Estimated by a model fitted to DFT

P-43m Cu3TaS4(100) on I-42m Cu2HgGeS4(001)
functional: ML-r2SCAN+rVV10
work of separation: 1 J/m^2

TiAl(001)/MgBe<sub>2</sub>N<sub>2</sub>(0001) interface
functional: ML-r2SCAN+rVV10
remark: this method failed a lab check: work of separation
work of separation: 2 J/m^2

AlB2-type YSi<sub>2</sub>(10-10)/HoTl(110) interface
functional: ML-r2SCAN+rVV10
work of separation: 1.9 J/m^2

R-3m B(01-12) on Pnma Sr2Ge(100)
functional: ML-r2SCAN+rVV10
work of separation: 2 J/m^2

V<sub>8</sub>N(100)/DyNiSb(100) interface
functional: ML-r2SCAN+rVV10
remark: this method failed a lab check: work of separation
work of separation: 3.3 J/m^2

Pm-3m TmTl(100) on Pbca ZnAs(100)
functional: ML-r2SCAN+rVV10
remark: this method failed a lab check: work of separation
work of separation: 2.3 J/m^2

AuZn(111)/CuBr(110) interface
functional: ML-r2SCAN+rVV10
remark: this method failed a lab check: work of separation
work of separation: 0.8 J/m^2

Pb(111)/SrMg<sub>2</sub>Bi<sub>2</sub>(0001) interface
functional: ML-r2SCAN+rVV10
remark: this method failed a lab check: work of separation
work of separation: 0.7 J/m^2

ScNi<sub>2</sub>(100)/Nb<sub>3</sub>S<sub>4</sub>(11-20) interface
functional: ML-r2SCAN+rVV10
work of separation: 1.9 J/m^2

Pnma ZrPtGe(001) on Pnma Sr2Ge(010)
functional: ML-r2SCAN+rVV10
remark: this method failed a lab check: work of separation
work of separation: 2.2 J/m^2

TiAl(001)/MgTe<sub>2</sub>(100) interface
functional: ML-r2SCAN+rVV10
remark: this method failed a lab check: work of separation
work of separation: 2.7 J/m^2

Ti<sub>3</sub>Ge(110)/Ta<sub>6</sub>S(100) interface
functional: ML-r2SCAN+rVV10
work of separation: 3.9 J/m^2

interface between Re(0001) and PbWO<sub>4</sub>(001)
functional: ML-r2SCAN+rVV10
remark: this method failed a lab check: a work of adhesion's change between two substrates
work of separation: 1 J/m^2

Pt<sub>2</sub>Si(101)/Au(100) interface
functional: ML-r2SCAN+rVV10
work of separation: 2.4 J/m^2

TmMg(100)/AuI(001) interface
functional: ML-r2SCAN+rVV10
remark: this method failed a lab check: work of separation
work of separation: 2.2 J/m^2

Ni<sub>3</sub>N(0001)/Mo(111) interface
functional: ML-r2SCAN+rVV10
work of separation: 4.6 J/m^2

VIr<sub>3</sub>(100)/bcc W(100) interface
functional: ML-r2SCAN+rVV10
work of separation: 6.3 J/m^2

VP(10-10)/BP(100) interface
functional: ML-r2SCAN+rVV10
remark: this method failed a lab check: work of separation
work of separation: 3.2 J/m^2

Li(110)/Nb<sub>3</sub>Au(110) interface
functional: ML-r2SCAN+rVV10
work of separation: 2.3 J/m^2

HoHg(100)/Ni<sub>2</sub>B(101) interface
functional: ML-r2SCAN+rVV10
work of separation: 3.7 J/m^2

NbAu<sub>2</sub>(10-10)/Ti(0001) interface
functional: ML-r2SCAN+rVV10
work of separation: 4.6 J/m^2

YbSi<sub>2</sub>(11-20)/NbGe<sub>2</sub>(10-11) interface
functional: ML-r2SCAN+rVV10
work of separation: 2.1 J/m^2

Ti(10-10)/Li<sub>2</sub>PdO<sub>2</sub>(001) interface
functional: ML-r2SCAN+rVV10
remark: this method failed a lab check: work of separation
work of separation: 4.6 J/m^2

NiAl(110)/Mg<sub>2</sub>GeO<sub>4</sub>(110) interface
functional: ML-r2SCAN+rVV10
remark: this method failed a lab check: work of separation
work of separation: 1.8 J/m^2

P63/mmc Hf(10-11) on Pm-3m ScAl3(110)
functional: ML-r2SCAN+rVV10
work of separation: 3.4 J/m^2

CuAl<sub>2</sub>(110)/Mg(0001) interface
functional: ML-r2SCAN+rVV10
work of separation: 1.7 J/m^2

TiN(100)/LiZn(110) interface
functional: ML-r2SCAN+rVV10
work of separation: 1.3 J/m^2

Ta(110)/KTbS<sub>2</sub>(0001) interface
functional: ML-r2SCAN+rVV10
remark: this method failed a lab check: work of separation
work of separation: 0.3 J/m^2

SrGa<sub>4</sub>(101)/RbHoS<sub>2</sub>(11-20) interface
functional: ML-r2SCAN+rVV10
remark: this method failed a lab check: work of separation
work of separation: 1 J/m^2

LaSn<sub>3</sub>(110)/cubic C(110) interface
functional: ML-r2SCAN+rVV10
remark: this method failed a lab check: work of separation
work of separation: 2.6 J/m^2

C2/m Sr2Ru3O10(10-1) on F-43m GaP(100)
functional: ML-r2SCAN+rVV10
remark: this method failed a lab check: work of separation
work of separation: 2.3 J/m^2

Fm-3m Ac(100) on Fm-3m NbN(100)
functional: ML-r2SCAN+rVV10
work of separation: 1.7 J/m^2